Task: estimate the ML-r2SCAN result for monoclinic Mn$_3$As$_3$RhW$_2$ (Cm, no. 8).
Answer: largest sphere-integrated spin magnetisation 3.6 Bohr magnetons

Q: What does ML-r2SCAN+U give for monoclinic NiInF$_5$ (C2/c, no. 15)?
A: The largest sphere-integrated spin magnetisation is 1.7 Bohr magnetons.

Task: estimate the ML-r2SCAN result for tetragonal Ba$_4$Ti$_2$NiIr$_2$Pt (P4/mmm, no. 123).
Answer: largest sphere-integrated spin magnetisation 0.2 Bohr magnetons

Q: What does ML-r2SCAN+U give for HgCaCrNbO6 (Pc)?
A: The largest sphere-integrated spin magnetisation is 2.4 Bohr magnetons.

Q: What does ML-r2SCAN give for cubic GdCu$_3$ (Fm$\bar{3}$m, no. 225)?
A: The largest sphere-integrated spin magnetisation is 7.2 Bohr magnetons.

Task: estimate the ML-r2SCAN result for tetragonal MnZn$_2$Ge (I4/mmm, no. 139).
Answer: largest sphere-integrated spin magnetisation 3.6 Bohr magnetons

Task: estimate the ML-r2SCAN+rVV10 result for monoclinic CuSeS$_3$ (C2, no. 5).
Answer: largest sphere-integrated spin magnetisation 0.4 Bohr magnetons

Task: estimate the ML-r2SCAN result for tetragonal ZrCu$_4$As$_2$ (P4$_2$/mnm, no. 136).
Answer: largest sphere-integrated spin magnetisation 0.3 Bohr magnetons

Q: What does ML-r2SCAN give for orthorhombic Mo$_5$Be$_2$B$_4$ (Cmmm, no. 65)?
A: The largest sphere-integrated spin magnetisation is 0.3 Bohr magnetons.

Q: What does ML-r2SCAN give for Mn12Ni9Ge26 (R3)?
A: The largest sphere-integrated spin magnetisation is 3.3 Bohr magnetons.

Task: estimate the ML-r2SCAN+rVV10 result for tetragonal USn$_2$ (P4/nmm, no. 129).
Answer: largest sphere-integrated spin magnetisation 2.5 Bohr magnetons

Task: estimate the ML-r2SCAN result for UAu2In2 (P4/nmm).
Answer: largest sphere-integrated spin magnetisation 2.8 Bohr magnetons

Q: What does ML-r2SCAN give for orthorhombic Zn$_2$GaCu$_3$Pd$_2$ (Pbam, no. 55)?
A: The largest sphere-integrated spin magnetisation is 0.4 Bohr magnetons.

Task: estimate the ML-r2SCAN result for tetragonal Zr$_3$Sc$_9$Ti$_4$Cu$_8$ (P4mm, no. 99).
Answer: largest sphere-integrated spin magnetisation 0.5 Bohr magnetons

Task: estimate the ML-r2SCAN result for cubic Y$_6$Mg$_6$Cu$_2$Ag$_2$PdRh (Fm$\bar{3}$m, no. 225).
Answer: largest sphere-integrated spin magnetisation 0.2 Bohr magnetons

Q: What does ML-r2SCAN give for orthorhombic Zr$_3$V$_4$Ge$_4$ (Pnnm, no. 58)?
A: The largest sphere-integrated spin magnetisation is 1.2 Bohr magnetons.

Task: estimate the ML-r2SCAN result for MnCu7Ge2Al2 (I4/mmm).
Answer: largest sphere-integrated spin magnetisation 3.8 Bohr magnetons

Q: What does ML-r2SCAN+U give for triclinic Ba$_2$Cu(VO$_4$)$_2$ (P$\bar{1}$, no. 2)?
A: The largest sphere-integrated spin magnetisation is 0.7 Bohr magnetons.

Task: estimate the ML-r2SCAN result for orthorhombic MgCoCrS$_4$ (Imma, no. 74).
Answer: largest sphere-integrated spin magnetisation 2.7 Bohr magnetons

Q: What does ML-r2SCAN give for orthorhombic Ni$_2$CrGa$_3$ (Cmcm, no. 63)?
A: The largest sphere-integrated spin magnetisation is 3.0 Bohr magnetons.

Task: estimate the ML-r2SCAN result for EuRh3Ge7 (R-3c).
Answer: largest sphere-integrated spin magnetisation 6.8 Bohr magnetons

Task: estimate the ML-r2SCAN+U result for tetragonal Ba$_2$CoTi$_2$O$_7$ (P$\bar{4}$2$_1$m, no. 113).
Answer: largest sphere-integrated spin magnetisation 2.5 Bohr magnetons

Q: What does ML-r2SCAN give for orthorhombic ScCo$_2$SnN (Cmcm, no. 63)?
A: The largest sphere-integrated spin magnetisation is 0.9 Bohr magnetons.

Q: What does ML-r2SCAN give for tetragonal NpCu$_2$Ge$_2$ (I4/mmm, no. 139)?
A: The largest sphere-integrated spin magnetisation is 3.8 Bohr magnetons.